Values estimated by a neural network for possibly hypothetical materials:

When Ba2YPt4Al3 [P-4m2, #115] is calculated with ML-r2SCAN, the volume-normalised absorption cross-section of a small spherical particle in water over 700–1350 nm is 6.31 μm²/μm³.
We ran ML-r2SCAN on Ta4AlN2Ga [P-6m2] and found that its volume-normalised absorption cross-section of a small spherical particle in water over 700–1350 nm is 4.84 μm²/μm³.
When TiCo2Ga [P4/mmm, #123] is calculated with ML-r2SCAN, the volume-normalised absorption cross-section of a small spherical particle in water over 700–1350 nm is 4.26 μm²/μm³.
We ran ML-r2SCAN on DyRhSi [Pnma] and found that its volume-normalised absorption cross-section of a small spherical particle in water over 700–1350 nm is 6.50 μm²/μm³.
We ran ML-r2SCAN on Mg5Rh2 [Ibam] and found that its volume-normalised absorption cross-section of a small spherical particle in water over 700–1350 nm is 4.58 μm²/μm³.
We ran ML-r2SCAN on Mg15Nb5Ru8 [C2/m, #12] and found that its volume-normalised absorption cross-section of a small spherical particle in water over 700–1350 nm is 4.21 μm²/μm³.
We ran ML-r2SCAN on Th6Pa3Co46B10 [P1] and found that its volume-normalised absorption cross-section of a small spherical particle in water over 700–1350 nm is 3.76 μm²/μm³.
We ran ML-r2SCAN on TiNiAs2 [Pnma, #62] and found that its volume-normalised absorption cross-section of a small spherical particle in water over 700–1350 nm is 5.26 μm²/μm³.
When BaAu4Zr [C2/m] is calculated with ML-r2SCAN, the volume-normalised absorption cross-section of a small spherical particle in water over 700–1350 nm is 6.27 μm²/μm³.
We ran ML-r2SCAN on PdCu6In [P-6m2, #187] and found that its volume-normalised absorption cross-section of a small spherical particle in water over 700–1350 nm is 2.78 μm²/μm³.
We ran ML-r2SCAN+rVV10 on Er8Bi2SbTe2AsSe2 [P4mm, #99] and found that its volume-normalised absorption cross-section of a small spherical particle in water over 700–1350 nm is 14.0 μm²/μm³.
When SrIrAs [Cmce, #64] is calculated with ML-r2SCAN, the volume-normalised absorption cross-section of a small spherical particle in water over 700–1350 nm is 6.23 μm²/μm³.